1. K₆HfTi₂Se₃O₆ [#2]: ML-r²SCAN static dielectric constant κ 8.1
2. P₂O₃ [#15]: ML-r²SCAN+U and HSE06 static dielectric constant κ 5.15